Machine-learning estimates, not calculations

{"compound": "YOF", "space_group": "R-3m", "system": "Au migration by the interstitial mechanism, rhombohedral, charge -1", "method": "surrogate DFT (r2SCAN)", "migration barrier [eV]": 1.4}
{"compound": "h-BN", "space_group": "P63/mmc", "system": "Ga-for-B substitution neighboring the vanadium interstitial", "method": "ML-estimated hybrid DFT (HSE06)", "remark": "shallow levels aren't counted", "transition level ε(+2/+1) measured from the VBM [eV]": 1.67}
{"compound": "HfZrO4", "space_group": "Pc", "system": "O_Hf–O_i center, ordered arrangement of the alloy atoms", "method": "ML-estimated hybrid DFT (HSE06)", "binding energy Eb (Fermi level in the middle of the gap, positive if bound) [eV]": 1.72}
{"compound": "anatase O2Ti", "system": "defect pair of silicon incorporated on the titanium sublattice and potassium incorporated on the titanium sublattice", "method": "ML-predicted hybrid DFT (HSE06)", "binding energy Eb (K_Ti (q = -1) + Si_Ti (q = 0) ⇌ (K_Ti–Si_Ti) (q = -1), positive if bound) [eV]": 0.96}
{"compound": "tetragonal GeO2", "system": "Mg_Ge–H_i center", "method": "surrogate hybrid DFT (HSE06)", "binding energy Eb (neutral pair from neutral constituents, positive if bound) [eV]": 3.94}
{"compound": "zinc-blende GaSb", "space_group": "F-43m", "system": "B_Ga–Se_Sb center", "method": "ML-predicted hybrid DFT (HSE06)", "binding energy Eb (neutral pair from neutral constituents, positive if bound) [eV]": -0.23}
{"compound": "alpha-Al2O3", "space_group": "R-3c", "system": "Ga on Al's site next to P on Al's site", "method": "ML-predicted hybrid DFT (HSE06)", "remark": "shallow levels aren't counted", "transition level ε(-4/-6) measured from the VBM [eV]": 8}
{"compound": "4H-SiC", "space_group": "P63mc", "system": "As_Si–Sn_C center", "method": "ML-predicted hybrid DFT (HSE06)", "remark": "shallow levels aren't counted", "transition level ε(+2/+1) measured down from the CBM [eV]": 2.96}
{"compound": "C", "space_group": "Fd-3m", "system": "B migration by the interstitial mechanism, diamond-cubic, charge -2", "method": "estimated DFT (r2SCAN)", "migration barrier [eV]": 2.68}
{"compound": "monoclinic HfO2", "space_group": "P21/c", "system": "Hf_O–Li_i center", "method": "ML-hybrid DFT (HSE06)", "remark": "shallow levels aren't counted", "transition level ε(0/-1) measured from the VBM [eV]": 4.86}
{"compound": "tetragonal SrTiO3", "space_group": "I4/mcm", "system": "Hf_Sr–C_i center", "method": "ML-estimated hybrid DFT (HSE06)", "binding energy Eb (neutral pair from neutral constituents, positive if bound) [eV]": 1.44}
{"compound": "wurtzite GaN", "space_group": "P63mc", "system": "Li_Ga–Na_i center", "method": "estimated hybrid DFT (HSE06)", "binding energy Eb (neutral pair from neutral constituents, positive if bound) [eV]": 3.73}
{"compound": "beta-Si3N4", "system": "Mg_Si–Sr_Si center", "method": "ML-hybrid DFT (HSE06)", "binding energy Eb (Mg_Si (q = -2) + Sr_Si (q = -1) ⇌ (Mg_Si–Sr_Si) (q = -3), positive if bound) [eV]": -0.38}
{"compound": "NiSi2", "space_group": "Fm-3m", "system": "interstitial H diffusion, fluorite-type", "method": "ML-predicted DFT (r2SCAN)", "migration barrier [eV]": 0.59}
{"compound": "Si", "space_group": "Fd-3m", "system": "interstitial Cr diffusion, diamond-cubic, singly positive", "method": "ML-predicted DFT (r2SCAN)", "migration barrier [eV]": 0.73}
{"compound": "fluorite CaF2", "system": "Al_Ca–Vac_F center", "method": "surrogate hybrid DFT (HSE06)", "binding energy Eb (neutral pair from neutral constituents, positive if bound) [eV]": 1.26}